Surrogate-model predictions

## Fd-3m ScNi2(111)/P-3m1 BaMg2Sb2(0001)
ML-r2SCAN+rVV10 results
remark: this method failed a lab check: work of separation
work of separation: 2.35 J/m^2

## P-6m2 MoC(10-10)/Pm-3m BaNbO3(100)
ML-r2SCAN+rVV10 results
work of separation: 2.82 J/m^2

## Pna21 BeSiN2(100)/P63/mmc SrIn2P2(0001)
ML-r2SCAN+rVV10 results
work of separation: 1.97 J/m^2

## P63/mmc Ti(10-11)/P63mc MoN(10-10)
ML-r2SCAN+rVV10 results
work of separation: 5.07 J/m^2

## Pnma NiGe(001) on Fm-3m Co2MnGe(111)
ML-r2SCAN+rVV10 results
work of separation: 3.74 J/m^2

## 6H SiC(0001)A/Fd-3m MgRh2O4(111)
ML-r2SCAN+rVV10 results
work of separation: 5.33 J/m^2

## P-3m1 Sc2C(0001)/P42/mnm RuO2(101)
ML-r2SCAN+rVV10 results
work of separation: 4.63 J/m^2

## P4/mmm MnAl(001)/I4/mcm Ir3Si(001)
ML-r2SCAN+rVV10 results
work of separation: 5.21 J/m^2

## P63/mmc TlInS2(10-10)/Cmc21 K2Se3(010)
ML-r2SCAN+rVV10 results
work of separation: 0.56 J/m^2

## Im-3m Na(111)/Pm-3m LaPb3(111)
ML-r2SCAN+rVV10 results
work of separation: 0.76 J/m^2

## Fm-3m Pb(100)/I4/mmm Pt2Si(101)
ML-r2SCAN+rVV10 results
work of separation: 1.86 J/m^2

## I4/mcm Ta5Si3(110)/I4/mcm Mo5Ge3(110)
ML-r2SCAN+rVV10 results
work of separation: 5.49 J/m^2

## P-421c Pd4S(100)/P4/nmm Ta2Se(001)
ML-r2SCAN+rVV10 results
work of separation: 1.37 J/m^2

## Fm-3m ZrC(100)/F-43m CuI(110)
ML-r2SCAN+rVV10 results
remark: this method failed a lab check: work of separation
work of separation: 0.97 J/m^2

## P6/mmm LaZn5(10-10)/I4/mmm Sr3Ti2O7(001)
ML-r2SCAN+rVV10 results
remark: this method failed a lab check: work of separation
work of separation: 1.03 J/m^2

## Pnma IrSi(011) on Pm-3m ThRh3(100)
ML-r2SCAN+rVV10 results
work of separation: 4.43 J/m^2